Surrogate-model predictions

Calculations on MgAu(110) (Pm-3m)/InSb(110) (F-43m) with ML-estimated r2SCAN+rVV10 (remark: this method failed a lab check: work of separation) yield a work of interfacial separation of 1.1 J/m².